| crystal | space group | functional | predicted smallest direct band-gap energy Eg,dir [eV] |
|---|---|---|---|
| LiBa₃Hf₅Ta₃O₂₁ | No. 36 | ML-hybrid DFT (HSE06) | 4.7 |
| LiNbSe₂ | No. 8 | ML-r2SCANh | 1.6 |
| Sr2SnSO6 | P41 | ML-hybrid DFT (HSE06) | 4.4 |
| Mg₃PON₃ | No. 31 | ML-hybrid DFT (HSE06) | 4.7 |